Machine-learning estimates, not calculations

Q: What does ML-estimated r²SCAN+rVV10 give for Ag (110) on top of SrSnO3 (001) (remark: this method failed a lab check: work of separation)?
A: The work of separation per unit area is 1.11 J m⁻².